Machine-learning estimates, not calculations

ML-estimated HSE06 gives a Ti_Zn substitution beside a chlorine atom occupying an oxygen site in wurtzite ZnO (space group P63mc) a binding energy for all-neutral constituents of -0.77 eV.

estimated HSE06 predicts that a single C atom replacing B adjacent to substitutional In on the B site in bulk hexagonal BN has a binding energy (attraction positive) for C_B(0) + In_B(-2) → C_B–In_B(-2) of 0.85 eV.

estimated HSE06 gives Sn at a site normally held by Si in the first coordination shell of a single Ag atom replacing Si in α-quartz SiO2 a binding energy of the neutral pair of 0.48 eV.

surrogate HSE06 predicts that the C_O-S_O pair in Hf0.5Zr0.5O2 in hafnia's polar orthorhombic form, with Hf and Zr in alternate (001) planes has a binding energy associated with C_O(+6) + S_O(0) → C_O–S_O(+6) of 1.32 eV.